Machine-learning estimates, not calculations

Formula & Symmetry & System & Method & Remark & Result \\
\hline
alpha-quartz GeO2 & - & tellurium–hydrogen defect pair (Te(O)–H(i)) & estimated HSE & - & binding energy (positive if they attract) (Fermi level at mid-gap) 0.5 eV \\
2H-MoS2 & P63/mmc & Ti on Mo's site next to interstitial Na & estimated HSE & - & binding energy (positive if they attract) (Ti_Mo(-2) + Na_i(+1) → Ti_Mo–Na_i(-1)) 0.88 eV \\
diamond cubic Si & Fd-3m & silver–titanium defect pair (Ag(Si)–Ti(Si)) & ML-predicted HSE & - & binding energy (positive if they attract) (Ag_Si(0) + Ti_Si(0) → Ag_Si–Ti_Si(0)) 0.71 eV \\
InP & F-43m & Ge migration by the interstitial mechanism, zinc-blende, charge 0 & ML-estimated r²SCAN & - & migration barrier 0.79 eV \\
zinc-blende ZnTe & - & aluminum–sodium defect pair (Al(Zn)–Na(Zn)) & ML-HSE & - & binding energy (positive if they attract) (Fermi level at the conduction band's bottom) 0.39 eV \\
wurtzite GaN & - & lithium–oxygen defect pair (Li(Ga)–O(i)) & estimated HSE & - & binding energy (positive if they attract) (Li_Ga(+1) + O_i(+1) → Li_Ga–O_i(+2)) 2.13 eV \\
cubic diamond (C) & - & boron substitutional neighboring a vanadium substitutional & ML-estimated HSE & - & binding energy (positive if they attract) (B_C(-1) + vanadium_C(+1) + h⁺ → B_C–vanadium_C(+1)) 1.79 eV \\
α-Al2O3 & - & boron–vacancy defect pair (B(Al)–V(O)) & estimated HSE & - & binding energy (positive if they attract) (between neutral defects) 0.44 eV \\
cubic Y2O3 & - & carbon–sodium defect pair (C(Y)–Na(Y)) & ML-HSE & shallow levels aren't counted & transition level below conduction band (-1/-3) 1.09 eV \\
rhombohedral AlLaO3 & - & lithium–silicon defect pair (Li(La)–Si(La)) & estimated HSE & shallow levels aren't counted & transition level below conduction band (+3/+2) 5.27 eV \\
4H-SiC & - & V(Si)-mediated W(Si) diffusion, q=-2 & surrogate r²SCAN & - & migration barrier 3.8 eV \\
ZrHfO4 & Pc & strontium–titanium defect pair (Sr(Hf)–Ti(Zr)), alloy with ordered site occupancy & estimated HSE & - & binding energy (positive if they attract) (Sr_Hf(0) + Ti_Zr(0) → Sr_Hf–Ti_Zr(0)) 0.61 eV \\
diamond-cubic Ge & - & bismuth–carbon defect pair (Bi(Ge)–C(i)) & ML-estimated HSE & - & binding energy (positive if they attract) (Bi_Ge(+1) + C_i(-1) → Bi_Ge–C_i(0)) 0.61 eV \\
baddeleyite (ZrO2) & - & indium–silicon defect pair (In(Zr)–Si(Zr)) & ML-HSE & shallow levels aren't counted & transition level above valence band (0/-1) 0.98 eV \\
CuAu-I ordered GaInAs2 & P-4m2 & nitrogen–copper defect pair (N(As)–Cu(i)), alloy with ordered site occupancy & surrogate HSE & - & binding energy (positive if they attract) (Fermi level at mid-gap) 0.12 eV \\
quartz (SiO2) & P3221 & potassium–potassium defect pair (K(i)–K(i)) & estimated HSE & - & binding energy (positive if they attract) (K_i(-1) + K_i(+1) → K_i–K_i(0)) 2.11 eV \\